Estimates, from a fitted model

Columns: ML-estimated compression modulus [GPa]; ML-estimated thermal conductivity κ [W/(cm K)]; ML-estimated Debye temperature [kelvins]; ML-estimated volume per atom [Å³/atom]
samarium rhodium antimonide (SmRh4Sb12) is 100 0.031 250 24
EuSeO4 is 76 0.034 320 14.1
tantalum aluminum boride (TaAlB) is 210 0.36 510 12.3
trigonal zirconium sesquioxide (Zr2O3) (P-3m1) is 180 0.09 540 12.4
AlTe is 28 0.079 200 29
sodium aluminum iron fluoride (Na5Al2.9Fe0.1F14) is 50 0.032 450 12.0
Na4Ge24 is 58 0.11 280 22
lanthanum manganese oxide (LaMn2O5) is 140 0.024 470 11.7